Machine-learning estimates, not calculations

With ML-predicted HSE06, we obtain for the (P_O + O_i) complex in low quartz (SiO2) (remark: shallow levels aren't counted) a donor level (0/+1) above Ev of 3.5 eV.
Calculations on the (N_Ge + P_Si) complex in zincblende Si0.5Ge0.5 (space group F-43m) (an ordered alloy) with ML-HSE06 yield an Eb for (N_Ge–P_Si)⁰ formed from N_Ge⁻¹ + P_Si⁺¹ (positive if bound) of 1.22 eV.
With ML-HSE06, we obtain for the (Al_Hf + Ni_i) complex in baddeleyite-type HfO2 an Eb for (Al_Hf–Ni_i)⁻¹ formed from Al_Hf⁻¹ + Ni_i⁰ (positive if bound) of 0.86 eV.
Calculations on the (La_Si + Na_Si) complex in 4H-SiC (space group P63mc) with ML-predicted HSE06 (remark: shallow levels aren't counted) yield a double acceptor level (−2/−1) below Ec of 1.65 eV.
Calculations on the (Ga_As + Ni_i) complex in zincblende GaAs (space group F-43m) with ML-estimated HSE06 (remark: shallow levels aren't counted) yield a double acceptor level (−2/−1) below Ec of 0.38 eV.
Calculations on Ta migration by the interstitial mechanism in Al2O3 (space group C2/m) (θ-phase, charge +1) with estimated r2SCAN yield a migration barrier of 0.83 eV.
Calculations on S on Ge's site next to interstitial Li in diamond-cubic Ge (space group Fd-3m) with ML-estimated HSE06 yield an Eb for (S_Ge–Li_i)⁺¹ formed from S_Ge⁰ + Li_i⁺¹ (positive if bound) of 0.61 eV.
Calculations on the (Ca_In + Ga_P) complex in zincblende InP with ML-predicted HSE06 (remark: shallow levels aren't counted) yield a double acceptor level (−2/−1) above Ev of 1.25 eV.
Calculations on the (Mg_Si + N_i) complex in diamond cubic Si (space group Fd-3m) with surrogate HSE06 (remark: shallow levels aren't counted) yield a donor level (0/+1) below Ec of 0.72 eV.
With surrogate r2SCAN, we obtain for Au migration by the vacancy mechanism in TiSi2 (space group Fddd) (C54, on Ti's site, paired with a vacancy of Ti) a migration barrier of 4.57 eV.
Calculations on Mg on Sn's site next to interstitial N in α-SnO (space group P4/nmm) with surrogate HSE06 yield an Eb for (Mg_Sn–N_i)⁺¹ formed from Mg_Sn⁰ + N_i⁺¹ (positive if bound) of 0.66 eV.
With ML-predicted HSE06, we obtain for the (Sn_Mo + Ti_Mo) complex in 2H-MoS2 an Eb for (Sn_Mo–Ti_Mo)⁻¹ formed from Sn_Mo⁰ + Ti_Mo⁻¹ (positive if bound) of 0.2 eV.
Calculations on the (Cu_Ga + Be_i) complex in zincblende GaP with ML-estimated HSE06 yield an Eb for (Cu_Ga–Be_i)⁻² formed from Cu_Ga⁻² + Be_i⁰ (positive if bound) of 0.4 eV.
With ML-estimated HSE06, we obtain for the (Ca_Ga + Fe_i) complex in beta-Ga2O3 (space group C2/m) an Eb for (Ca_Ga–Fe_i)⁺¹ formed from Ca_Ga⁻¹ + Fe_i⁺² (positive if bound) of 1.08 eV.
Calculations on C on Zn's site next to P on O's site in wurtzite ZnO (space group P63mc) with estimated HSE06 yield an Eb for neutral pair from neutral constituents (positive if bound) of 3.45 eV.
Calculations on the (Sn_Ti + V_Ti) complex in anatase TiO2 with ML-HSE06 yield an Eb for (Sn_Ti–V_Ti)⁻⁴ formed from Sn_Ti⁰ + V_Ti⁻⁴ (positive if bound) of 0.13 eV.
Calculations on F on O's site next to interstitial Mn in HfSiO4 (space group I41/amd) with ML-predicted HSE06 (remark: shallow levels aren't counted) yield an acceptor level (−1/0) above Ev of 5.55 eV.
With ML-estimated r2SCAN, we obtain for interstitial carbon diffusion in zincblende ZnSe (neutral charge state) a migration barrier of 0.94 eV.
Calculations on interstitial arsenic diffusion in monoclinic ZrO2 (1+ charge state) with ML-predicted r2SCAN yield a migration barrier of 2.76 eV.
With ML-predicted HSE06, we obtain for the (Mg_Si + Sr_Si) complex in beta-Si3N4 an Eb for (Mg_Si–Sr_Si)⁻³ formed from Mg_Si⁻² + Sr_Si⁻¹ (positive if bound) of -0.38 eV.
Calculations on the (Hf_Sn + H_i) complex in rutile SnO2 (space group P42/mnm) with ML-estimated HSE06 yield an Eb for p-type limit, EF = Ev (positive if bound) of 0.01 eV.
Calculations on the (P_Ca + Se_F) complex in cubic CaF2 with surrogate HSE06 (remark: shallow levels aren't counted) yield a transition level (−4/−2) above Ev of 8.45 eV.
Calculations on the (Al_C + Li_i) complex in diamond (C) with ML-HSE06 (remark: shallow levels aren't counted) yield a donor level (0/+1) above Ev of 0.29 eV.
With ML-estimated HSE06, we obtain for the (O_N + Sn_Al) complex in 2H-AlN an Eb for (O_N–Sn_Al)⁺² formed from O_N⁺¹ + Sn_Al⁺¹ (positive if bound) of -0.88 eV.